Estimates for ideal, clean interfaces

crystal	theory	remark	work of separation per unit area [J/m2]
Im-3m Mo(100) on P2/c InNbO4(11-1)	ML-estimated r2SCAN+rVV10	this method failed a lab check: work of separation	2.58
HfO2(101) [P4_2/nmc] on a CaAgP(10-10) [P-62m] substrate	ML-estimated r2SCAN+rVV10	-	1.15
P21/m TiS3(001) on Fm-3m BaF2(110)	ML-estimated r2SCAN+rVV10	-	0.28
NbIr3(111) [Pm-3m] on a Co2MnSi(110) [Fm-3m] substrate	ML-estimated r2SCAN+rVV10	-	4.76
Pd(111) [Fm-3m] on an Ag2GeO3(010) [P2_12_12_1] substrate	ML-estimated r2SCAN+rVV10	this method failed a lab check: work of separation	1.82
NbN(100) [Fm-3m] on a Ni(111) [Fm-3m] substrate	ML-estimated r2SCAN+rVV10	-	3.05
Mo2N(101) [I4_1/amd] on a LuRh2(110) [Fd-3m] substrate	ML-estimated r2SCAN+rVV10	-	4.69
Co2MnSi(110) [Fm-3m] on a Ta2C(01-11) [P-3m1] substrate	ML-estimated r2SCAN+rVV10	-	3.82
VH2(110) [Fm-3m] on a TiSi(110) [Pnma] substrate	ML-estimated r2SCAN+rVV10	-	2.77
V2AlC(0001) [P6_3/mmc] on a SrAgP(10-12) [P6_3/mmc] substrate	ML-estimated r2SCAN+rVV10	this method failed a lab check: work of separation	2.57
CaTe(100) [Fm-3m] on a BaTe(100) [Fm-3m] substrate	ML-estimated r2SCAN+rVV10	-	0.31
Sc3InN(100) [Pm-3m] on a TiO(20-1) [C2/m] substrate	ML-estimated r2SCAN+rVV10	-	1.78
Na(100) [Im-3m] on a Hf2Si(001) [I4/mcm] substrate	ML-estimated r2SCAN+rVV10	-	1.16
P63/mmc Cr2AlC(10-10) on P63/mcm Y5Si3(10-10)	ML-estimated r2SCAN+rVV10	-	2.2
Hf2Ge(112) [I4/mcm] on a K2Pt(111) [Fm-3m] substrate	ML-estimated r2SCAN+rVV10	this method failed a lab check: work of separation	1.85
Pmmn Cu3Al(001) on I4/mmm WSi2(001)	ML-estimated r2SCAN+rVV10	-	2.99